Machine-learning estimates, not calculations

Q: What does ML-estimated HSE06 give for Te_O bound to a nearest-neighbour O vacancy [+1] in HfO2 (polar orthorhombic)?
A: The migration barrier is 3.49 eV.

Task: estimate the ML-HSE06 result for Li on Zr's site next to Zn on Zr's site in monoclinic ZrO2 (P21/c).
Answer: binding energy (positive if they attract) (between neutral defects) 1.21 eV

Task: estimate the ML-predicted r2SCAN result for the +1 state of interstitial N in 4H-SiC.
Answer: migration energy 2.52 eV